{"formula": "FeSb₂TeSe₃", "sg": "P1", "xc": "ML-r2SCAN+rVV10", "hole effective mass m_h* [m_e]": 2.4}
{"formula": "CsSr₇Sn₂NCl₄", "sg": "Fm3̄m", "xc": "ML-r2SCAN+rVV10", "hole effective mass m_h* [m_e]": 0.5}
{"formula": "Rb3HgMg2F9", "sg": "P-3m1", "xc": "ML-r2SCAN+U", "hole effective mass m_h* [m_e]": 6}
{"formula": "C14H15Br2PO", "sg": "P-1", "xc": "ML-r2SCAN+rVV10", "hole effective mass m_h* [m_e]": 9}
{"formula": "Li2Cu3P4O12F4", "sg": "P21/c", "xc": "ML-r2SCAN meta-GGA", "hole effective mass m_h* [m_e]": 9}
{"formula": "La2Mg3N4", "sg": "P-3m1", "xc": "ML-r2SCAN meta-GGA", "hole effective mass m_h* [m_e]": 1.1}
{"formula": "Hg4Pt3Au6F34", "sg": "P63/mmc", "xc": "ML-r2SCAN meta-GGA", "hole effective mass m_h* [m_e]": 12}
{"formula": "MgV5O8", "sg": "I-4m2", "xc": "ML-r2SCAN+U", "hole effective mass m_h* [m_e]": 6}
{"formula": "Cs₁₈Ag₃I₅Br₁₀", "sg": "P1̄", "xc": "ML-r2SCAN+rVV10", "hole effective mass m_h* [m_e]": 7}
{"formula": "Lu₃Sc₃Ga₄CO₁₃", "sg": "P4̄", "xc": "ML-r2SCAN, without spin-orbit coupling, averaged at 300 K, over all directions", "direction-averaged hole mass [m_e]": 5}
{"formula": "Cs3OBr", "sg": "Pnma", "xc": "ML-r2SCAN+rVV10", "hole effective mass m_h* [m_e]": 6}
{"formula": "Cs₆TaNbTe₈", "sg": "I4̄3m", "xc": "ML-r2SCAN+rVV10", "hole effective mass m_h* [m_e]": 1.6}